| Compound | Space group | Method | Electron effective mass m* [m₀] |
|---|---|---|---|
| Tl₃RbCs₂Br₆ | C2/m | ML-r2SCAN+rVV10 | 0.54 |
| ZrS2IBr | P-1 | ML-r2SCAN+rVV10 | 3.7 |